# Machine-learning estimates

We ran ML-r2SCAN, averaged at 300 K, over all directions on rhombohedral BaSn(AlO3)2 (R-3) and found that its average hole effective mass is 2.88 m₀.
When the junction between β-Al0.75In0.5Ga0.75O3 and β-Al1.25In0.25Ga0.5O3 (substrate: β-Al0.25In0.25Ga1.5O3(010)) is calculated with an ML model of a dielectric-dependent hybrid + spin-orbit coupling (remark: this method failed a lab check), the CBO (β-Al1.25In0.25Ga0.5O3 relative to β-Al0.75In0.5Ga0.75O3) is 0.75 eV.
We ran ML-r2SCAN+U+rVV10 on rhombohedral CsNi2SiAsO7 (R-3) and found that its E_f is -1.89 eV/atom.
We ran ML-r2SCAN on triclinic CoPd5Pb2Sr2Se4 (P1) and found that its E_f is -0.75 eV/atom.
When Na2Cd3O4(OH)Cl (C2/m) is calculated with ML-r2SCAN+rVV10, the modulus of rigidity is 20.3 GPa.
We ran ML-HSE06 on trigonal Rb2Hg7S8 (P-3m1) and found that its predicted band-gap energy is 1.49 eV.
When orthorhombic Na3IBr2 (Immm) is calculated with ML-r2SCAN+rVV10, the effective mass of holes is 1.63 m₀.
We ran ML-r2SCAN on an amorphous SiO2–HfO2 dielectric stack incorporating a layer of Tl–V–O with cation fractions of 75% Tl and 25% V (remark: a learned potential made the glass; this method failed a lab check; the HfO2 is largely crystalline) and found that its Vth change is -1.002 V.
We ran ML-HSE06 on Pb2YInS5 (Cmc21) and found that its predicted band-gap energy is 2.30 eV.
We ran ML-B3LYP on monoclinic La2PrGa3N6 (C2/m) and found that its E_f is -0.93 eV/atom.
When crystalline InNb on an a-HfO2 substrate, interfacial oxygen 2 nm⁻² is calculated with ML-r2SCAN (remark: a learned potential made the glass; this method failed a lab check), the effective workfunction Φ_eff is 4.08 eV.
We ran ML-r2SCAN+rVV10 on amorphous Si0.36Zr0.29Y0.21K0.14Ox (remark: a learned potential made the glass) and found that its formation energy E_f is -3.35 eV/atom.
We ran ML-r2SCAN with HSE06's shift on amorphous Al44La43Hf13 oxide (remark: a learned potential made the glass; this method failed a lab check) and found that its predicted Tauc band gap is 5.68 eV.
When Mg on the Cu site in orthorhombic Cu2SiS3 (Cmc21) (optimal growth conditions for forming the defect) is calculated with ML-r2SCAN with HSE06 band edges (remark: further charges may be stable), the formation energy for E_F in the middle of the band gap is 1.20 eV.
When the (010) surface of Zr4TaV2Au6 (P-1) is calculated with ML-r2SCAN, the electron work function is 4.13 eV.
When AuPb3 on SiGe(001) is calculated with ML-r2SCAN with HSE06 band edges (remark: this method failed a lab check), the n-type barrier height is 0.82 eV.
When amorphous Co69B27Si4 is calculated with ML-r2SCAN (remark: a learned potential made the glass), the mass density (ρ) is 7.99 g cm⁻³.
We ran ML-r2SCAN+rVV10 on fcc Au (100) with a hexagonal Pt2Si3 (10-10) overlayer, coincidence cell 4 (remark: this method failed a lab check) and found that its work of separation is 2.39 J m-2.
We ran ML-r2SCAN on tetragonal RuZn3 (P42/mnm) (remark: without LO-TO splitting) and found that its highest Γ-point phonon frequency is 268 cm-1.
When CuAu (101)/SrF2 (110) (fluorite type) is calculated with ML-r2SCAN+rVV10 (remark: this method failed a lab check), the work of separation is 0.46 J m-2.
We ran ML-r2SCAN+rVV10 on Cd (0001)/W-terminated WC (0001) (tungsten carbide type) (remark: this method failed a lab check) and found that its work of separation is 2.54 J m-2.
We ran ML-r2SCAN+rVV10 on amorphous Si-Al-Hf-O-N (cation ratio Si:Al:Hf = 39:37:24, N/(N+O) = 0.5) (remark: a learned potential made the glass) and found that its formation energy E_f is -2.23 eV/atom.
We ran ML-r2SCAN on NiSc on amorphous ZrO2 (remark: a learned potential made the glass; this method failed a lab check) and found that its effective workfunction Φ_eff is 3.62 eV.
When Al2SnSe (I-42d) is calculated with ML-r2SCAN, the Tr(κ_L)/3 of the isotopically pure material at 300 K (BTE, r2SCAN functional) is 12.7 W/(m·K).